Predictions of a model fitted to DFT for materials that may not exist.

With ML-r²SCAN+U, we obtain for neutral V_Sr in strontium orthotellurate (Sr3TeO6) (R-3) (Sr-rich conditions) a formation energy of 9.99 eV.

With ML-DFT (r2SCAN), we obtain for neutral V_Ti in O4SnTi (I41/a) (Ti-rich conditions) a formation energy of 14.74 eV.